Values estimated by a neural network for materials that may not exist (not first-principles results):

ML-r2SCAN+rVV10 run on In6SnCl8 (R-3) finished: hole mass = 2.41 m_e
ML-DFT (r2SCAN) run on PbBaNiF₆ (P312) finished: mean electron mass = 8.8 m_e
an ML model of a dielectric-dependent hybrid + SOC run on SrSn0.5Ti0.5O3/BaSnO3 on PbZr0.25Hf0.75O3(001) (remark: this method failed a lab check) finished: hole barrier from the first layer into the second = 0.32 eV
ML-r2SCANh run on Ba2ZrSnO6 (Fm-3m) finished: electronic permittivity = 4.11
ML-DFT (r2SCAN) run on CaPd2Cu (I4/mmm), (112) surface finished: work function = 3.26 eV
ML-DFT (r2SCAN) run on K₂TeO₄ (P6₃) finished: hole mass = 13.4 m_e
ML-r2SCAN+rVV10 run on TaNb₂Se₂Te₄ (P3m1) finished: plasma frequency = 1.54 eV
ML-DFT (r2SCAN) run on Cr/GaP(001) finished: interface energy = 1.23 J/m²
ML-DFT (r2SCAN) run on ZnAlPTe (Pmn21), temperature: 300 finished: mean lattice thermal conductivity with one isotope of each element at 300 K by the Boltzmann equation in r2SCAN = 17.3 W/(m K)
ML-r2SCAN+rVV10 run on NdGaO₃(110) grown on MgS(100) (remark: this method failed a lab check) finished: work of separation = 1.03 J/m²
ML-DFT (r2SCAN) run on Sr on amorphous SiO2 (remark: a learned potential made the glass; this method failed a lab check) finished: effective work function = 2.86 eV
ML-r2SCAN+rVV10 with HSE06 band edges run on ordered MgTe₀.₅S₀.₅ (P3m1), missing Mg atom, in the growth limit that most favours this defect (remark: further charges may be stable) finished: formation energy with Fermi level in mid gap = 1.63 eV
ML-r2SCAN+rVV10 run on Ag₂Bi₄MoO₁₀ (Pc), (010) face finished: surface energy = 0.76 J/m2
ML-r2SCAN with HSE06 band edges run on RuAl on CdTe(001) (remark: this method failed a lab check) finished: electron barrier = 0.54 eV
ML-DFT (r2SCAN) run on Pd₄O₂Zn₃ (C2/m) finished: energy of formation = -0.70 eV/atom
ML-DFT (r2SCAN) run on Na4CrGeAsSe7 (C2) finished: electronic permittivity by r2SCAN = 6.48
ML-r2SCAN+U run on FeCO₂ (R3̄m) finished: static permittivity = 9.7
ML-r2SCAN+rVV10 with HSE06 band edges run on K₂AgSb (Cmcm), substitutional Ba impurity at the K site, in the growth limit that most favours this defect (remark: further charges may be stable) finished: formation energy with Fermi level in mid gap = 0.35 eV
an ML model of a dielectric-dependent hybrid + SOC run on interface of β-Al₀.₅In₀.₂₅Ga₁.₂₅O₃ with β-Al₀.₅In₀.₅GaO₃, coherently strained to (2̄01)-oriented β-Al₀.₇₅Ga₁.₂₅O₃ (remark: this method failed a lab check) finished: hole barrier from the first layer into the second = -0.26 eV
ML-PBEsol + SOC run on RhSe (P6₃/mmc) finished: phonon-limited resistivity at 300 K = 31.6 μΩ cm
ML-r2SCAN+rVV10 with HSE06 band edges run on Fm-3m LaMg3(110) on P42/mnm GeO2(100) (remark: this method failed a lab check) finished: electron barrier = -0.23 eV
an ML model of a dielectric-dependent hybrid + SOC run on interface of AgTa₀.₇₅Nb₀.₂₅O₃ with CaSnO₃, coherently strained to (001)-oriented KTa₀.₅Nb₀.₅O₃ (remark: this method failed a lab check) finished: hole barrier from the first layer into the second = 1.35 eV
ML-r2SCAN with hybrid band edges run on a-Ta₀.₈Ga₀.₂O₂.₃/GaN insulator-semiconductor interface (remark: a learned potential made the glass; this method failed a lab check) finished: electron barrier = 1.40 eV
ML-r2SCAN+rVV10 on a learned potential's paths run on Ga4Sb3As (P-43m), Ga migration by the vacancy mechanism, charge: 3, path: the easiest finished: migration barrier = 1.59 eV